Neural-network predictions

With ML-HSE, we obtain for In$_{7}$Na$_{9}$P$_{14}$Rb$_{14}$SbTl (Ibam) an optical dielectric constant of 6.28.
With ML-r²SCAN+rVV10, we obtain for the (100) surface of Li2AgAsS4 (I-4) an IP of 6.04 eV.
Calculations on non-crystalline Si-Al-Sc-Ti-O-N (cation ratio Si:Al:Sc:Ti = 42:26:24:8, N/(N+O) = 0.31) with ML-HSE (remark: a learned potential made the glass) yield a predicted energy gap including band tails of 3.62 eV.
Calculations on Fe-doped Cu at 700 K with ML-r²SCAN yield a segregation free energy at grain boundaries (ΔF$_{seg}$) of -0.14 eV.
With ML-r²SCAN, we obtain for AgCa$_{7}$CdGd$_{15}$O$_{32}$ (C2/m) an average electron effective mass of 3.2 m0.
Calculations on the I4/mmm WSi$_{2}$(001)/Pnnm FeSe$_{2}$(010) interface, coincidence cell 2 with ML-r²SCAN+rVV10 (remark: this method failed a lab check) yield a work of interfacial separation of 1.77 J m⁻².
Calculations on the radium iridium tin sulfide RaIr$_{2}$SnS$_{4}$ (I222) with ML-TASK yield a predicted band gap of 1.24 eV.
With ML-r²SCAN, we obtain for Ta on GaN(0001) an areal energy density of the interface of -0.56 J m⁻².